Neural-network predictions for materials that may not exist:

Within ML-r²SCAN+rVV10, bilayer KRe2O4Cl7 (remark: this method failed a lab check) is found to have a work of separation of 0.22 J/m2.
Within ML-r²SCAN+rVV10, bilayer Au2S3O10 (remark: this method failed a lab check) is found to have a work of separation of 0.25 J/m2.
a two-layer TaSe2Br2 slab was studied in ML-r²SCAN+rVV10 (remark: this method failed a lab check), where its work of separation equals 0.23 J/m2.
a two-layer HfNI slab was studied in ML-r²SCAN+rVV10 (remark: this method failed a lab check), where its work of separation equals 0.28 J/m2.
Within ML-r²SCAN+rVV10, a two-layer Nb3TeI7 slab (remark: this method failed a lab check) is found to have a work of separation of 0.26 J/m2.
a two-layer Zr2PCl2 slab was studied in ML-r²SCAN+rVV10 (remark: this method failed a lab check), where its work of separation equals 0.26 J/m2.
Within ML-r²SCAN+rVV10, a two-layer Nb2O5 slab (remark: this method failed a lab check) is found to have a work of separation of 0.44 J/m2.
Within ML-r²SCAN+rVV10, a two-layer Th2BiTe2 slab (remark: this method failed a lab check) is found to have a work of separation of 0.30 J/m2.